Estimates, from a fitted model

# ML-estimated formation enthalpy [eV/at.]; ML-estimated volume per atom V₀ [Å³ per atom]
MgPuO3, -3.31 12.09
BaUNiSe<sub>5</sub>, -1.29 25.4
Zr0.9Np0.1Br3.23, -1.63 31.9
UWO<sub>6</sub>, -2.66 16.19
U2GaFe2, -0.19 16.95